Calculated results with some random noise added

According to approximate HSE06 hybrid DFT, Al on Zn's site next to a vacancy of Zn in wurtzite ZnO in P63mc has a binding energy of the complex (EF = Ev + Eg/2, isolated defects minus complex) of 1.28 eV. According to approximate HSE06 hybrid DFT, Re on W's site next to a vacancy of Se in 2H-WSe2 in P63/mmc (remark: the donor level of Re_W is probably too deep) has a binding energy of the complex (Re_W^× + V_Se′ → (Re_W–V_Se)′, isolated defects minus complex) of 0.71 eV.